Rough figures, taken from calculations and perturbed at random

HfO2, Ti substituting Hf and migrating via a Hf vacancy in the -4 charge state, monoclinic by approximate r2SCAN → hopping barrier for long-range diffusion (along [0 0 1]) 2.94 eV
wurtzite ZnO in P63mc, nearest-neighbour configuration of a vacancy left by a missing O atom and N on the O sublattice by approximate HSE06 → binding energy evaluated at mid-gap 0.93 eV
wurtzite AlN, substitutional Li on the Al site and substitutional Mg on the Al site on neighbouring sites by approximate HSE06 → binding energy (positive if they attract) (between neutral defects) 0.62 eV
periclase (MgO), Sc on Mg's site next to Ti on Mg's site by approximate HSE06 → binding energy (positive if they attract) (Fermi level at mid-gap) -0.57 eV
alpha-Al2O3 in R-3c, nearest-neighbor pair of a C_O substitution and carbon replacing an oxygen atom by approximate HSE06 (remark: a level of C_O–C_O may be missing) → -1/-2 thermodynamic level below the CBM 3.33 eV
SiGe, ordered as zinc blende (the real alloy is random), nearest-neighbour pair of a vacant Si site and Sn at a site normally held by Ge by approximate HSE06 → transition level above valence band (-1/-2) 0.71 eV
4H-SiC in P63mc, nearest-neighbour configuration of As at a site normally held by Si and a single N interstitial by approximate HSE06 (remark: N_i can rearrange into a lower defect) → binding energy evaluated at mid-gap 0.41 eV
CaF2, Ag atom at an interstitial site carrying total charge +1, fluorite-type by approximate HSE06 (remark: r2SCAN's barrier changed by -0.33 eV from the smaller supercell to the larger, so it may not be converged in the cell's size) → kinetic barrier to long-range diffusion (in all three dimensions) 1.84 eV
bulk hexagonal BN, nearest-neighbor pair of a H_i interstitial and a C_N substitution by approximate HSE06 → binding energy of the neutral pair 4.06 eV
hexagonal La2O3 in P-3m1, nearest-neighbor pair of a vacant O site and Hf at a La site by approximate HSE06 → binding energy (positive if they attract) (Hf_La(-1) + v_O(-2) → Hf_La–v_O(-3)) 0.9 eV
β-Si3N4, V_Si defect in the first coordination shell of C on the Si sublattice by approximate HSE06 (remark: the host may rearrange around C_Si–v_Si(-1); the host may rearrange around C_Si–v_Si(-2); C_Si–v_Si can rearrange into a lower defect) → (-1/-2) level measured from the valence band maximum 1.9 eV
bixbyite In2O3, complex of Mo substituting for In and Zr substituting for In by approximate HSE06 → thermodynamic +4/+3 level above the valence band 1.85 eV
zinc-blende GaAs, silicon atom occupying an arsenic site beside a silicon atom occupying an arsenic site by approximate HSE06 → thermodynamic charge transition level (-1/-2) from the valence band 0.74 eV
zinc-blende GaP in F-43m, 1NN complex of S at a site normally held by P with a single H interstitial by approximate HSE06 → transition level above valence band (+2/0) 0.66 eV
ZrO2 in P21/c, vacancy-mediated S diffusion, monoclinic, on O's site, paired with a vacancy of O, charge 0 by approximate HSE06 (remark: In HSE06, in the smaller cell, the end of a hop relaxed to below the form that HSE06's barrier counts from, so that barrier may be too low by about 0.1 eV) → migration barrier (along [0 1 0]) 2.64 eV
Y2O3 in Ia-3, Al substituting Y and migrating via a Y vacancy [-3], bixbyite by approximate r2SCAN → migration energy (in all three dimensions) 2.14 eV